Approximate values from a learned model (not first-principles results).

compound, space group, functional, static dielectric constant ε0
Zn2Cu3Ni2O7, P21, ML-r2SCAN+U and HSE06, 10.3